# Learned estimates of DFT results for known or invented materials

| formula | space group | system | method | remark | result |
|---|---|---|---|---|---|
| SmSF(001) (P4/nmm)/Na₂S(111) (Fm-3m) interface | - | - | ML-r2SCAN+rVV10 with HSE06 band edges | 4f levels left out | hole barrier from SmSF into Na₂S -1.5 eV |
| CeCo4Ni3O9 | P4/mmm | - | ML-r2SCAN+U | - | m_h* 2.9 m₀ |
| La₃Pd₂ | C2/m, No. 12 | - | ML-r2SCAN meta-GGA | - | E_f -0.6 eV per atom |
| BO₄P | I-4, No. 82 | O-site F | ML-HSE06 hybrid DFT | further charges may be stable | (1+/0) charge transition level above the VBM 5.4 eV |
| N₃Ru₂ (10-11) surface | P6₃/mmc, No. 194 | - | ML-r2SCAN meta-GGA | - | surface formation energy 1.6 J/m^2 |
| Bi₆Ca₅Sr | P2/m, No. 10 | - | ML-r2SCAN+rVV10 | - | E_f -0.9 eV per atom |
| amorphous (ZnO)0.749(ZrO2)0.134(In2O3)0.061(Ga2O3)0.056 | - | - | ML-r2SCAN+rVV10 | a learned potential made the glass | per-atom formation energy -1.9 eV per atom |
| AsLaNiRhSb | P4/nmm, No. 129 | - | ML-r2SCAN meta-GGA | - | B_0 123 GPa |
| Ge₂LaRh₂ | P4/nmm, No. 129 | - | ML-r2SCAN meta-GGA | - | B_0 142 GPa |
| Mn₃Si₂₀V₇ | I422, No. 97 | - | ML-r2SCAN meta-GGA | - | Drude plasma energy ħΩ_p 1.6 eV |
| Ge₃MnSnTe₅ | P-1, No. 2 | - | ML-HSE06 hybrid DFT | - | predicted bandgap energy 0.7 eV |
| amorphous Si54Ta23Ca23 oxynitride with 76% N | - | - | ML-r2SCAN+rVV10 | a learned potential made the glass | per-atom formation energy -1.7 eV per atom |
| amorphous Ge71Nb19Cu10 oxide | - | - | ML-r2SCAN+rVV10 | a learned potential made the glass | per-atom formation energy -1.9 eV per atom |
| monolayer HfS2 on Rh(111) | - | - | ML-r2SCAN+rVV10 with HSE06 band edges | this method failed a lab check | Schottky barrier to the conduction band 0.6 eV |
| a-Si–C–N–H (43 at.% Si, 41 at.% C, 4 at.% N and 12 at.% H, 1.881 g/cc) | - | - | ML-r2SCAN+rVV10 | a learned potential made the glass | Young's modulus (Y) 113 GPa |
| Ir₃Pb/a-Al₂O₃ interface, with 2 interfacial O atoms per nm² | - | - | ML-r2SCAN meta-GGA | a learned potential made the glass | work of separation with slabs frozen at the interface geometry 1.1 J/m^2 |
| amorphous Al48Si48Sb4 oxynitride with 37% N | - | - | ML-r2SCAN meta-GGA | a learned potential made the glass | ΔE_form -2.2 eV per atom |
| La₂OSe₂ | P2₁/c, No. 14 | - | ML-r2SCAN+rVV10 | - | average lattice thermal conductivity κ_L at 300 K without isotope scattering (Boltzmann transport equation, r2SCAN) 2.6 W/(m K) |
| CaRh2Cu | R-3m | - | ML-r2SCAN meta-GGA | - | Drude plasma energy ħΩ_p 3.2 eV |
| AlNbRu₂ (001) surface | P-1, No. 2 | - | ML-r2SCAN meta-GGA | - | surface formation energy 2.7 J/m^2 |
| B-terminated TiB₂(0001) with a Pd(001) overlayer | - | - | ML-r2SCAN+rVV10 | this method failed a lab check | separation work 4.7 J/m^2 |
| AlCr₃PtSi₄Ti₃ (0001) surface | R3m, No. 160 | - | an ML model of the study of adsorption in HSE06+D4 (starting from r2SCAN's structures) | - | energy of adsorption of OH from the D4-corrected HSE06 hybrid functional -1.4 eV |
| GaAs0.3125Sb0.6875/In0.5625Ga0.4375As on AlAs0.4375Sb0.5625(110) | - | - | ML-HSE06 + SOC | this method failed a lab check | hole barrier from GaAs₀.₃₁₂₅Sb₀.₆₈₇₅ into In₀.₅₆₂₅Ga₀.₄₃₇₅As 0.5 eV |
| Co₀.₃₅Fe₀.₂₁Bi₀.₁₉B₀.₂₅ metallic glass | - | - | ML-r2SCAN meta-GGA | a learned potential made the glass | density 8.8 g cm⁻³ |
| Ba₂WZn | R3m, No. 160 | - | ML-r2SCAN+rVV10 | - | predicted bandgap energy 0.0 eV |
| Ir₂Lu₂Mg₃Y | Cmcm, No. 63 | - | ML-r2SCAN meta-GGA | - | Drude plasma energy ħΩ_p 3.4 eV |
| Pnnm PtO2(100) on I-42d CuInSe2(101) | - | - | ML-r2SCAN+rVV10 with HSE06 band edges | - | hole barrier from PtO₂ into CuInSe₂ -0.6 eV |
| Ir₅Mg₃NbSiZr | P4mm, No. 99 | neutral Zr vacancy, Zr-rich | ML-r2SCAN meta-GGA | - | ΔE_f 3.0 eV |
| SrGe4Pb3O8 | P-31m | - | ML-r2SCAN meta-GGA | - | m_h* 0.9 m₀ |
| CrInO₆Sn (110) surface | P4₂nm, No. 102 | from the bulk band edges | ML-HSE06 hybrid DFT | - | E_vac − E_VBM 7.5 eV |
| LiMg2Al2PTe4 | Cc | Mg migration by the vacancy mechanism, charge: 2, path: the easiest | ML-r2SCAN on a learned potential's paths | - | migration barrier E_m 0.7 eV |
| amorphous Sb44Si6La35Sn15 | - | - | ML-r2SCAN with HSE06's shift | a learned potential made the glass; this method failed a lab check | predicted Tauc gap energy E_T 1.3 eV |